Estimated by a model fitted to DFT

estimated HSE06 hybrid DFT predicts that Mn on Hf's site next to Sn on Hf's site in HfO2 (space group Pca21) (remark: shallow levels aren't counted) has an ε(+/0) − E_v of 1.27 eV.